Within ML-r2SCAN meta-GGA, Zr₄BS₃ [Cmmm, no. 65] is found to have an ε″ (interband, 1 eV) of 20.4.
Rh₄ZnSi₂ [P4/mmm, no. 123] was studied in ML-r2SCAN meta-GGA, where its ε″ (interband, 1 eV) equals 14.2.
Nb₂FePt₅ [Pbam, no. 55] was studied in ML-r2SCAN meta-GGA, where its ε″ (interband, 1 eV) equals 40.9.
Ac3Ga2O5 [I-43m] was studied in ML-r2SCAN meta-GGA, where its ε″ (interband, 1 eV) equals 4.09.